We used a machine-learned model to estimate what the named method would give for every value below; these are not calculations or measurements. Some random noise has been added.

For an interface between ErSi and Ge(001) containing C at a site normally held by Ge (remark: an idealized interface), we find the ML-predicted r2SCAN interfacial segregation energy to be -0.8 eV.
Density functional theory with ML-predicted r2SCAN puts the segregation energy (dopant energy at the best interface site minus that inside the semiconductor) for Te at a site normally held by Si at the interface between amorphous Si0.9Ge0.1O2 and Si(001) (remark: an idealized interface; a learned potential made the glass) at -2.10 eV.
What does ML-predicted r2SCAN give for the best-site segregation energy of As on a host lattice site at the V3Pd (relaxed from COD 1523039)/Si(110) interface (remark: an idealized interface)? -0.71 eV.
ML-predicted r2SCAN | the CaGe/Ge(001) heterointerface hosting a substitutional Ga atom (remark: an idealized interface) | segregation energy (dopant energy at the best interface site minus that inside the semiconductor) | -0.3 eV
The bulk-to-interface transfer energy (dopant energy at the best interface site minus that in the semiconductor) that ML-predicted r2SCAN assigns to the Fe interstitial at an interface site in the Nb3Ge/Si(111) stack (remark: an idealized interface) is -2.5 eV.
The ML-predicted r2SCAN data give the segregation energy per atom (most stable interface position minus a position inside the semiconductor) for a single W interstitial located at the Si(110)/GdSi (FeB type) boundary (remark: an idealized interface) as about -4.5 eV.
In the case of Sb on the Si sublattice at the boundary between Si(001) and a film of Zr5Ge3 (remark: an idealized interface), the segregation energy from ML-predicted r2SCAN is -0.7 eV.
The ML-predicted r2SCAN data give the interface segregation energy for a single C atom replacing Ge sitting between the Sc5Si3 film and the Ge(001) surface (remark: an idealized interface) as -1.3 eV.
We consider interstitial Cu at the Si(001) face beneath a layer of V3Ir (remark: an idealized interface), for which the ML-predicted r2SCAN segregation energy (minimum dopant energy over interface sites minus its energy within the semiconductor) is -1.6 eV.
